Output of a DFT surrogate for real and hypothetical materials (not calculations):

ML-r²SCAN+rVV10 run on ordered CsAl₀.₅In₀.₂₅Ga₀.₂₅S₂ (Pbam, No. 55) finished: effective hole mass for density of states calculations = 5 m₀